Surrogate-model predictions for real and hypothetical materials

Calculations on SrAlSi2 (P-3m1) with ML-DFT-r2SCAN yield a vibrational free energy (200 K) of 24.9 meV/atom. With ML-r²SCAN+rVV10 and r²SCAN, we obtain for Cs3Al2P3 (P2_1/m) a hole polaron binding of 66 meV.